# Approximate values from a learned model for possibly hypothetical materials

| Crystal | Space group | Functional | Remark | Result |
|---|---|---|---|---|
| amorphous 37P2O5-63SiO2 (mol%) | - | ML-r2SCAN with HSE06's shift | a learned potential made the glass; this method failed a lab check | predicted Tauc gap energy ET 7.61 eV |
| SnTlCe3Te7 | P63, hexagonal | ML-r²SCAN | - | CBM effective mass 8.3 mₑ |